Neural-network predictions for known or invented materials (not calculations):

Be in Al at 550 K by ML-r2SCAN → grain-boundary segregation free energy ΔG_seg -0.4 eV
As in W at 700 K by ML-r2SCAN → grain-boundary segregation free energy ΔG_seg -1.9 eV
S in Al at 850 K by ML-r2SCAN → grain-boundary segregation free energy ΔG_seg -1.0 eV
H in Cu at 500 K by ML-r2SCAN → grain-boundary segregation free energy ΔG_seg -0.2 eV
Ir(Cd) alloy at 600 K by ML-r2SCAN → grain-boundary segregation free energy ΔG_seg -0.8 eV
Ni(Bi) alloy at 900 K by ML-r2SCAN → grain-boundary segregation free energy ΔG_seg -1.1 eV
Pd(Cl) alloy at 850 K by ML-r2SCAN → grain-boundary segregation free energy ΔG_seg -0.8 eV
Al(Pd) alloy at 450 K by ML-r2SCAN → grain-boundary segregation free energy ΔG_seg -0.4 eV
Ni(F) alloy at 500 K by ML-r2SCAN → grain-boundary segregation free energy ΔG_seg -1.5 eV
K in Ni at 600 K by ML-r2SCAN → grain-boundary segregation free energy ΔG_seg -2.0 eV
Ni(Zr) alloy at 600 K by ML-r2SCAN → grain-boundary segregation free energy ΔG_seg -1.1 eV
Cd in Cu at 650 K by ML-r2SCAN → grain-boundary segregation free energy ΔG_seg -0.5 eV
Pt(Sc) alloy at 600 K by ML-r2SCAN → grain-boundary segregation free energy ΔG_seg -0.2 eV
Al(As) alloy at 650 K by ML-r2SCAN → grain-boundary segregation free energy ΔG_seg -0.5 eV
Ti(La) alloy at 600 K by ML-r2SCAN → grain-boundary segregation free energy ΔG_seg -0.4 eV
Rh in Mo at 600 K by ML-r2SCAN → grain-boundary segregation free energy ΔG_seg -1.3 eV
Ni(Mg) alloy at 700 K by ML-r2SCAN → grain-boundary segregation free energy ΔG_seg -0.6 eV
Al(Se) alloy at 800 K by ML-r2SCAN → grain-boundary segregation free energy ΔG_seg -0.9 eV
Al(La) alloy at 550 K by ML-r2SCAN → grain-boundary segregation free energy ΔG_seg -1.8 eV
Br solute in hcp Co at 400 K by ML-r2SCAN → grain-boundary segregation free energy ΔG_seg -1.2 eV
Pt(Tl) alloy at 800 K by ML-r2SCAN → grain-boundary segregation free energy ΔG_seg -0.4 eV
Y in Mo at 500 K by ML-r2SCAN → grain-boundary segregation free energy ΔG_seg -1.5 eV
Cu(Re) alloy at 900 K by ML-r2SCAN → grain-boundary segregation free energy ΔG_seg -0.3 eV
Co(N) alloy at 850 K by ML-r2SCAN → grain-boundary segregation free energy ΔG_seg -0.6 eV
Cu(Li) alloy at 800 K by ML-r2SCAN → grain-boundary segregation free energy ΔG_seg -0.2 eV
Zn solute in hcp Co at 600 K by ML-r2SCAN → grain-boundary segregation free energy ΔG_seg -0.1 eV
Al(Te) alloy at 750 K by ML-r2SCAN → grain-boundary segregation free energy ΔG_seg -1.1 eV
Mo(Zn) alloy at 400 K by ML-r2SCAN → grain-boundary segregation free energy ΔG_seg -0.6 eV
Ru(Mo) alloy at 750 K by ML-r2SCAN → grain-boundary segregation free energy ΔG_seg -0.2 eV
Al(P) alloy at 550 K by ML-r2SCAN → grain-boundary segregation free energy ΔG_seg -0.6 eV
Ni(Sc) alloy at 450 K by ML-r2SCAN → grain-boundary segregation free energy ΔG_seg -1.0 eV